Estimated by a model fitted to DFT

[ML-HSE06] 4H-SiC, interstitial Cu atom paired with Sc occupying one Si site at nearest-neighbour distance: binding energy for E_F pinned at the valence band's top = 0.77 eV
[ML-predicted HSE06] monoclinic ZrO2, In_Zr-K_i complex: pair binding energy at total charge 0 = 0.5 eV
[ML-predicted HSE06] θ-Al2O3 (C2/m), Cl_O-Na_Al pair (remark: shallow levels aren't counted): thermodynamic charge transition level (+1/0) from the valence band = 1.03 eV
[estimated HSE06] monoclinic HfO2, Br replacing an O atom paired with a H_i interstitial: binding energy (positive if they attract) (Br_O(+3) + H_i(+1) → Br_O–H_i(+4)) = -0.43 eV
[ML-estimated r2SCAN] crystalline InGaZnO4, with Ga and Zn ordered in rows, Co interstitial [+3]: long-range migration barrier = 1.37 eV
[surrogate HSE06] β-Ga2O3 (C2/m), P on O's site next to interstitial K: pair binding energy for a Fermi level at the conduction band's bottom = 0.55 eV
[estimated HSE06] diamond, S on C's site next to Te on C's site (remark: shallow levels aren't counted): location of ε(0/-1) above the valence band edge = 4.43 eV
[ML-r2SCAN] BAs (F-43m), Hf_i in charge state +3, zinc-blende: energy barrier for diffusion (excluding formation) = 2.43 eV
[ML-HSE06] hexagonal La2O3, Al on the La site next to Lu substituting for La: defect-pair binding energy for Al_La(+1) + Lu_La(0) → Al_La–Lu_La(+1) = 0.07 eV
[ML-predicted r2SCAN] LiTaO3 (R3c), mobile interstitial In in the +3 charge state, rhombohedral: migration barrier = 2.11 eV
[ML-HSE06] rutile TiO2 (P42/mnm), nearest-neighbor pair of Nb on the Ti site and In substituting for Ti: complex binding energy with E_F at mid-gap = 0.05 eV
[ML-estimated HSE06] 2H-WS2 (P63/mmc), Si substituting for W adjacent to a single Li interstitial: binding energy of the complex formed via Si_W(-2) + Li_i(+1) → Si_W–Li_i(-1) = 1.28 eV
[estimated HSE06] quartz-type GeO2, Br_O-Br_O pair (remark: shallow levels aren't counted): energy of the +2/+1 transition above the valence band top = 4.22 eV
[ML-predicted HSE06] β-Si3N4 (P63/m), substitutional Hf on the Si site paired with a single S atom replacing N at nearest-neighbour distance (remark: shallow levels aren't counted): charge transition level (0/-1) below the conduction band minimum = 1.73 eV
[ML-predicted r2SCAN] fcc Au, substitutional Ag on the Au sublattice diffusing with a Au vacancy: migration enthalpy = 0.91 eV
[ML-estimated HSE06] HfZrO4 (Pc), Ge on Zr's site next to a vacancy of Hf, an ordered alloy: complex binding energy for total charge -6 = -0.7 eV
[surrogate HSE06] quartz (SiO2) (P3221), F on the O sublattice adjacent to the N_i defect (remark: shallow levels aren't counted): transition level above valence band (+1/0) = 1.34 eV
[surrogate HSE06] zinc-blende CdTe (F-43m), nearest-neighbour pair of Sr occupying one Cd site and the Hf_Cd substitutional defect: charge-conserving binding energy for Hf_Cd(+2) + Sr_Cd(0) → Hf_Cd–Sr_Cd(+2) = 0.08 eV
[ML-HSE06] h-BN (P63/mmc), Ga on B's site next to Y on B's site: binding energy in the neutral charge state = 0.12 eV
[ML-predicted HSE06] bixbyite In2O3, substitutional K on the In site next to one Be atom in place of a host In atom (remark: shallow levels aren't counted): +1/0 charge-state transition energy above the VBM = 0.79 eV
[surrogate HSE06] zinc-blende AlAs (F-43m), complex of the V_Al defect and Na at an interstitial site at nearest-neighbour separation: binding energy with the Fermi level at mid-gap = 1.54 eV
[surrogate HSE06] zinc-blende ZnTe, Y_Zn-Li_i pair (remark: shallow levels aren't counted): +2/0 level, VBM-referenced = 1.75 eV
[surrogate HSE] diamond-cubic Ge (Fd-3m), Te substitutional neighboring the vanadium interstitial (remark: shallow levels aren't counted): ε(3+/2+) − Ev = 0.09 eV
[ML-estimated r2SCAN] LaAlO3 (R-3c), Ni on interstitial sites [0], rhombohedral: long-range migration barrier = 1.27 eV
[ML-predicted HSE06] CuAu-I ordered InGaAs2, complex of a Te_As substitution and zinc replacing a gallium atom, an ordered alloy: binding energy (positive if they attract) (Fermi level at mid-gap) = 0.44 eV
[ML-predicted HSE06] 2H-MoS2 (P63/mmc), Al on Mo's site next to interstitial S (remark: shallow levels aren't counted): E_C − ε(+1/0) = 1.3 eV
[ML-predicted HSE06] wurtzite GaN, complex of a Re atom occupying a Ga site and substitutional Re on the Ga sublattice (remark: shallow levels aren't counted): +4/+3 thermodynamic level (from VBM) = 0.49 eV
[ML-predicted HSE06] wurtzite ZnO, Ca_Zn-Li_i complex: pair binding energy at total charge +1 = 0.06 eV
[estimated HSE06] zinc-blende GaAs (F-43m), Si at a site normally held by Ga and Al substituting for Ga side by side: binding energy (positive if they attract) (Fermi level at the conduction band's bottom) = -0.02 eV
[surrogate HSE06] rutile SnO2 (P42/mnm), nearest-neighbor pair of In at a Sn site and As at a Sn site: complex binding energy, As_Sn(+1) + In_Sn(-1) → As_Sn–In_Sn(0) = 0.61 eV
[surrogate r2SCAN] Y3Al5O12 (Ia-3d), N migration by the interstitial mechanism, garnet, charge -3: migration barrier = 1.71 eV
[estimated HSE] cuprite Cu2O, vanadium diffusing interstitially, charge state +3: migration barrier = 0.74 eV